Every entry in this file is a machine-learned estimate of what the listed functional would return, not a calculated or measured result. Some random noise has been added.

The surrogate HSE06 data give the pair binding energy (neutral pair from neutral constituents, positive = bound) for a vacancy of Ga next to vanadium on Ga's site in zinc-blende GaSb (F-43m) as 0.59 eV.
In surrogate HSE06, the stepwise interstitial binding energy associated with an interstitial molybdenum atom bound to a vacancy whose nearest neighbours include two Ga in diamond-cubic Ge (Fd-3m) (remark: all defects neutral) is 2.6 eV.
For a single nitrogen atom replacing Si at the NbSi₂ (CrSi2 type)/SiGe(110) interface (remark: an idealized interface), the surrogate r2SCAN segregation energy (best interface site versus semiconductor bulk, negative values favour pile-up) is -3.0 eV.
The predicted segregation energy per atom (most stable interface position minus a position inside the semiconductor) for one antimony atom in place of a host Si atom at the interface of PtGa₂ on Si(111) (remark: an idealized interface), using surrogate r2SCAN, is about -0.79 eV.
Question: For interstitial nitrogen sitting between the Ag₃Sb film and the Si(111) surface (remark: an idealized interface), what is the bulk-to-interface segregation energy in surrogate r2SCAN? Answer: -1.7 eV.
Our surrogate r2SCAN estimate of the segregation energy (final minus initial energy as the dopant leaves the semiconductor interior for the best interface site) for a single magnesium atom replacing Ge at an interface site in the Pt₃Si/Ge(111) stack (remark: an idealized interface) is about -2.07 eV.
Surrogate r2SCAN predicts the bulk-to-interface segregation energy for an interstitial boron atom placed at the NiGa (CsCl type)-on-Si(111) interface (remark: an idealized interface) to be about -3.6 eV.
Modelling a vacancy of O next to interstitial Zr in rutile SnO2 (P42/mnm) with surrogate HSE06, one finds that the complex binding energy (neutral defects, energy released on pairing) is about 0.21 eV.
The surrogate r2SCAN result for the relaxed adhesion energy (work per area to split the interface, minimized over which surface keeps the impurity) of the interface between Cr(110) and HfO₂(-111) (baddeleyite structure) containing fluorine impurities at 5.7e14 cm⁻² (remark: not checked against measurements) is about 1.00 J/m².
As for a film of Ag(001) on WSi₂(001) (molybdenum disilicide type) with sulfur at an areal density of 6.5 nm^-2 at the interface (remark: this method has passed no lab check, and failed one on pairs that react), the interfacial work of separation with surrogate r2SCAN+rVV10 comes out at 1.0 J/m².
According to surrogate HSE06, the total complex binding energy (summed formation energies of the neutral constituents minus that of the neutral cluster) for a vacant site bordered by three Bi and one Se in substitutional positions in diamond cubic Si (No. 227) equals 8.1 eV.
The interface segregation energy (referenced to the dopant inside the semiconductor, negative if the best interface site attracts it) for the C_i defect sitting between the TiZrO₄ film and the Ge(100) surface (remark: an idealized interface; a learned potential made the glass), according to surrogate r2SCAN, is -1.79 eV.
The surrogate r2SCAN data give the relaxed work of separation (impurity left on the energetically preferred surface) for an overlayer of Ti(0001) on Al-terminated Ti₂AlC(0001) (211 MAX type) with 10.6 atoms/nm² of nitrogen at the buried interface (remark: not checked against measurements) as 1.7 J/m².
The predicted binding energy Eb (neutral defects, isolated defects minus complex) for substitutional tellurium on the oxygen site neighboring a vanadium interstitial in fluorite CeO2, using surrogate HSE06, is -0.23 eV.
